Machine-learning estimates, not calculations

Task: estimate the estimated HSE06 result for a Mn interstitial beside a Be atom occupying an Y site in cubic Y2O3 [Ia-3] (remark: shallow levels aren't counted).
Answer: depth of the +1/0 level below the CBM 2.62 eV

Task: estimate the surrogate HSE06 result for W replacing a Ga atom beside Ta in place of one Ga atom in CuAu-I ordered InGaAs2 [P-4m2] (an ordered alloy) (remark: shallow levels aren't counted).
Answer: distance of the +3/+2 level below the conduction band 0.55 eV

Q: What does ML-HSE06 give for Hf substituting for Ga in the first coordination shell of Ga at a site normally held by N in wurtzite GaN [P63mc] (remark: shallow levels aren't counted)?
A: The charge transition level (+3/+2) below the conduction band minimum is 2.5 eV.

Task: estimate the ML-estimated HSE06 result for Sc on Ca's site next to Ta on Ca's site in fluorite CaF2 (remark: shallow levels aren't counted).
Answer: ε(-1/-2) measured down from the conduction band edge 0.63 eV

Task: estimate the ML-predicted HSE06 result for Mn on Hf's site next to interstitial N in monoclinic HfO2 (remark: shallow levels aren't counted).
Answer: -5/-6 level below the conduction band minimum 0 eV

Task: estimate the ML-estimated HSE06 result for interstitial Cl next to interstitial Li in wurtzite AlN [P63mc] (remark: shallow levels aren't counted).
Answer: ε(+2/+1) measured down from the conduction band edge 3.02 eV

Task: estimate the ML-predicted HSE06 result for interstitial Li next to interstitial N in low quartz (SiO2) (remark: shallow levels aren't counted).
Answer: charge transition level (+3/+2) below the conduction band minimum 7.58 eV